Surrogate-model predictions

A La_Ga substitution next to a Te_N substitution in wurtzite GaN was studied in surrogate HSE06, where its equilibrium binding energy at the conduction band's bottom equals 0.11 eV.

Within ML-estimated HSE06, interstitial C next to interstitial Ni in silicon (remark: shallow levels aren't counted) is found to have a transition level above valence band (0/-1) of 0.98 eV.

A Mo_Hf substitution beside Be substituting for Hf in monoclinic HfO2 was studied in surrogate HSE06 (remark: shallow levels aren't counted), where its thermodynamic -2/-3 level above the valence band equals 4.99 eV.

The 1NN complex of a single C vacancy with K on the C sublattice in C (Fd-3m) was studied in ML-predicted HSE06, where its binding energy evaluated at mid-gap equals 9.79 eV.

A complex of potassium at a titanium site and silicon at a titanium site in rutile TiO2 (P42/mnm) was studied in ML-predicted HSE06, where its pair binding energy at total charge 0 equals 0.78 eV.

Within surrogate HSE06, the Re-on-Si substitution in the first coordination shell of interstitial C in α-quartz SiO2 is found to have a pair binding energy for a Fermi level at mid-gap of 2.36 eV.

A complex of the Se_O substitutional defect and the La-on-Zr substitution at nearest-neighbour separation in Hf0.5Zr0.5O2 in hafnia's polar orthorhombic form, with Hf and Zr in alternate (001) planes was studied in ML-estimated HSE06, where its binding energy (positive if they attract) (between neutral defects) equals 1.27 eV.

Within ML-HSE06, the Cr interstitial in charge state +2 in ZnO (wurtzite) is found to have a hopping barrier for long-range diffusion of 0.86 eV.

Within ML-HSE06, the interstitial Ta atom, q = +4 in tetragonal ZrO2 is found to have a migration barrier of 2.62 eV.

Nb on Si's site next to Si on N's site in β-Si3N4 was studied in ML-predicted HSE06 (remark: shallow levels aren't counted), where its transition level above valence band (-3/-4) equals 5.66 eV.

Within ML-estimated HSE06, the Ca_In-Li_In complex in bixbyite In2O3 is found to have a binding energy for Ca_In(-1) + Li_In(0) → Ca_In–Li_In(-1) of 0.73 eV.

The 1NN complex of interstitial Na with the Na interstitial in θ-Al2O3 was studied in ML-predicted HSE06, where its binding energy (attraction positive) for Na_i(+1) + Na_i(+1) → Na_i–Na_i(+2) equals -0.37 eV.

Within ML-estimated HSE06, substitutional Sc on the C site directly beside Mn on the C sublattice in 4H-SiC is found to have a reaction energy gain for Mn_C(+1) + Sc_C(-1) → Mn_C–Sc_C(0) of 1.07 eV.

A complex of As at a Ca site and interstitial H in CaF2 (Fm-3m) was studied in ML-predicted HSE06, where its binding energy (positive if they attract) (between neutral defects) equals 3.48 eV.

The Hf-on-Ga substitution adjacent to the Be interstitial in β-Ga2O3 was studied in surrogate HSE06, where its equilibrium binding energy at the host's own trapped hole's level equals -0.78 eV.

Within ML-predicted HSE06, the Na_i defect next to the O_S substitutional defect in 2H-WS2 is found to have an energy lowering upon pairing, O_S(0) + Na_i(+1) → O_S–Na_i(+1) of 0.06 eV.